According to ML-DFT-r2SCAN, RbSb(AsO4)2 (C2/m) has a predicted E$_g$^dir of 3.23 eV.
At the ML-r2SCAN+U level, trigonal CoBTaO$_4$(OH)$_2$ (P3$_1$21) shows a predicted E$_g$^dir of 3.27 eV.
According to ML-DFT-HSE06, MgSe (R3m) has a predicted E$_g$^dir of 3.70 eV.
According to ML-r2SCAN+U, rhombohedral Na$_3$Tl$_3$La$_2$F$_{12}$ (R$\bar{3}$c) has a predicted E$_g$^dir of 4.99 eV.
At the ML-DFT-HSE06 level, tetragonal CsLaCrO$_4$ (P4/nmm) shows a predicted E$_g$^dir of 2.85 eV.
According to ML-r2SCAN+U, triclinic SrSc$_2$VO$_6$ (P1) has a predicted E$_g$^dir of 1.38 eV.
At the ML-DFT-HSE06 level, orthorhombic Mg$_5$Ge$_2$P$_6$ (Pbam) shows a predicted E$_g$^dir of 0.97 eV.
According to ML-r2SCAN+rVV10, triclinic Ge$_6$F$_4$CuN$_5$ (P$\bar{1}$) has a predicted E$_g$^dir of 1.76 eV.
According to ML-DFT-r2SCAN, BaCuScTe3 (Pnma) has a predicted E$_g$^dir of 0.55 eV.
According to ML-DFT-HSE06, monoclinic SrCa$_2$H$_{10}$Os$_9$C$_9$O$_{14}$ (C2) has a predicted E$_g$^dir of 2.53 eV.
At the ML-DFT-r2SCAN level, Ba2Si2As3P (C2) shows a predicted E$_g$^dir of 0.99 eV.
According to ML-DFT-r2SCAN, LaMgAuO3 (Cm) has a predicted E$_g$^dir of 2.70 eV.
At the ML-DFT-r2SCAN level, orthorhombic KBe$_2$PH$_2$ (Cmcm) shows a predicted E$_g$^dir of 3.04 eV.
At the ML-r2SCAN+rVV10 level, PtSeS (P3m1) shows a predicted E$_g$^dir of 0.92 eV.
At the ML-DFT-HSE06 level, tetragonal AgAuAl$_2$Te$_4$ (I$\bar{4}$) shows a predicted E$_g$^dir of 1.62 eV.
At the ML-r2SCAN+rVV10 level, tetragonal K$_2$Ag$_2$PoSe (P4mm) shows a predicted E$_g$^dir of 0.55 eV.
At the ML-DFT-HSE06 level, rhombohedral Sc$_3$InN$_4$ (R$\bar{3}$m) shows a predicted E$_g$^dir of 2.62 eV.
At the ML-DFT-HSE06 level, monoclinic Ca$_2$LaAlAs$_2$S$_3$ (C2/c) shows a predicted E$_g$^dir of 1.20 eV.
At the ML-DFT-r2SCAN level, trigonal YPtSbO$_6$ (P$\bar{3}$1c) shows a predicted E$_g$^dir of 2.91 eV.
According to ML-r2SCAN+rVV10, tetragonal Rb$_4$SBr$_2$ (I4$_1$/amd) has a predicted E$_g$^dir of 2.15 eV.
At the ML-DFT-HSE06 level, orthorhombic In$_3$GaGeSiAs$_4$ (Pmn2$_1$) shows a predicted E$_g$^dir of 0.73 eV.
According to ML-r2SCAN+U+rVV10, orthorhombic Sr$_2$Mg$_2$O$_5$ (Pbam) has a predicted E$_g$^dir of 3.06 eV.
At the ML-r2SCAN+rVV10 level, FrK3Sr3Li2As4 (P-1) shows a predicted E$_g$^dir of 1.12 eV.
At the ML-r2SCAN+U level, tetragonal K$_2$Na$_4$Co$_2$O$_5$ (P4$_2$/mnm) shows a predicted E$_g$^dir of 2.25 eV.
According to ML-DFT-r2SCAN, triclinic Ca$_2$Mg$_3$F$_{12}$ (P$\bar{1}$) has a predicted E$_g$^dir of 2.09 eV.
At the ML-DFT-HSE06 level, monoclinic AgTaMoS$_4$ (P2/m) shows a predicted E$_g$^dir of 0.98 eV.
According to ML-DFT-HSE06, triclinic C$_{20}$H$_{18}$O$_8$ (P$\bar{1}$) has a predicted E$_g$^dir of 3.35 eV.
According to ML-DFT-r2SCAN, orthorhombic NiTi$_2$O$_5$ (Cmcm) has a predicted E$_g$^dir of 1.76 eV.
According to ML-r2SCANh, tetragonal Cs$_2$Ba$_2$Te$_3$ (I4/mmm) has a predicted E$_g$^dir of 2.63 eV.
According to ML-r2SCAN+U+rVV10, trigonal HfCu$_8$Ge$_3$O$_{12}$ (P312) has a predicted E$_g$^dir of 1.34 eV.
According to ML-DFT-HSE06, triclinic Rb$_4$U$_3$Tl$_2$Si$_2$S$_4$O$_6$ (P$\bar{1}$) has a predicted E$_g$^dir of 1.63 eV.
According to ML-DFT-HSE06, monoclinic Sr$_2$FeAl$_3$O$_8$ (P2$_1$) has a predicted E$_g$^dir of 4.80 eV.